Estimates for ideal, clean interfaces

When TiN(001) on top of MnP-structured NiSi(111) is calculated with surrogate r2SCAN+rVV10 (remark: this method has passed no lab check, and failed one on pairs that react), the ideal work of separation is 2 J m-2. We ran surrogate r2SCAN+rVV10 on LaMg2(111) on top of W2C(010) and found that its ideal work of separation is 3.7 J m-2.